Estimates, from a fitted model

# ML-estimated rigidity modulus [GPa]; ML-estimated modulus of compression [GPa]; ML-estimated volume per atom [Å³]; ML-estimated melting point [kelvin]
CoAlCu2 (Fm-3m) | 72, 150, 12.0, 1322
C2O3 | 7.4, 13, 12.3, 343
Mg3Zr5Ge | 50, 80, 22, 1566
ScV2 | 26, 100, 17.2, 1597
ZrMnMo | 59, 170, 16.7, 1863